Machine-learning estimates, not calculations

Crystal	Case	Functional	Remark	Distance of the +1/0 level below the conduction band [eV]
monoclinic ZrO2	Nb on Zr's site next to Ta on Zr's site	surrogate HSE06	shallow levels aren't counted	0.98